Surrogate-model predictions

SrSn (111) [Cmcm] grown on ScGe2 (021) [Cmcm] by estimated r2SCAN+rVV10 => ideal work of separation 1.45 J m-2
GaAs (100) [F-43m] grown on SrCN2 (01-12) [R-3m] by estimated r2SCAN+rVV10 => ideal work of separation 0.76 J m-2
P-6m2 NbN(10-10) on Pm-3m ZrRu(100) by estimated r2SCAN+rVV10 => ideal work of separation 4.13 J m-2
SnO2 (100) [P42/mnm] grown on Sr2Ta2O7 (010) [Cmcm] by estimated r2SCAN+rVV10 => ideal work of separation 0.6 J m-2
CuAl2 (211) [I4/mcm] grown on Li (100) [Im-3m] by estimated r2SCAN+rVV10 => ideal work of separation 1.76 J m-2
HfRu (110) [Pm-3m] grown on Bi (01-15) [R-3m] by estimated r2SCAN+rVV10 => ideal work of separation 1.98 J m-2
Fm-3m NbC(100) on Fm-3m PtIn2(110) by estimated r2SCAN+rVV10 => ideal work of separation 1.43 J m-2
ZrTe3 (10-1) [P21/m] grown on PtO2 (010) [Pnnm] by estimated r2SCAN+rVV10 (remark: this method failed a lab check: work of separation) => ideal work of separation 1.57 J m-2
NbN (100) [Fm-3m] grown on NdPt2 (110) [Fd-3m] by estimated r2SCAN+rVV10 => ideal work of separation 2.09 J m-2
KErTe2 (10-14) [R-3m] grown on ScNiBi (110) [F-43m] by estimated r2SCAN+rVV10 => ideal work of separation 0.99 J m-2
Zn (0001) [P63/mmc] grown on PtCoO2 (0001) [R-3m] by estimated r2SCAN+rVV10 => ideal work of separation 4.63 J m-2
Pd (110) [Fm-3m] grown on Sn (101) [I41/amd] by estimated r2SCAN+rVV10 => ideal work of separation 3.72 J m-2